Formula, Symmetry, System, Theory, Remark, Result
"interface between largely disordered Al3Ru and HfO2, with 7 interfacial O atoms per nm²", -, -, ML-r2SCAN, a learned potential made the glass, work of separation W_sep without relaxation 3.52 J/m2
Ni3Ag(112) surface, "I4/mmm, No. 139", -, ML-r2SCAN, -, WF 4.62 eV
"glassy HfO2–Y2O3–SiO2 (74.7 mol% HfO2, 9.9 mol% Y2O3, 15.4 mol% SiO2)", -, -, ML-r2SCAN, a learned potential made the glass, zero-frequency dielectric constant 16.6
Gd3Ti6N11, P4bm, -, ML-r2SCAN+rVV10, -, bulk modulus K 170 GPa
HgCuP, "P4/nmm, No. 129", -, ML-r2SCAN, -, resistivity ρ at 300 K 29.6 μΩ-cm
"Hg0.375Zn0.375Cd0.25S0.125Se0.5625Te0.3125/In0.4375Al0.5Ga0.0625As heterojunction, strained to GaAs (001)", -, -, ML-HSE06 + SOC, this method failed a lab check, CBO (In0.4375Al0.5Ga0.0625As − Hg0.375Zn0.375Cd0.25S0.125Se0.5625Te0.3125) 0.79 eV
Sc5In4Al, "P4/mmm, No. 123", -, ML-r2SCAN, -, bulk modulus K 73 GPa
MoSiP3O11, "R-3c, No. 167", at a temperature of 300 K, ML-r2SCAN+U, -, k_L (no isotope scattering) 3.9 W/(m K)